Estimated by a model fitted to DFT

YFeO₃(110) covered by Nb₄AlC₃(0001) was studied in estimated r²SCAN+rVV10 (remark: this method failed a lab check: work of separation), where its interfacial work of separation equals 3.01 J/m2.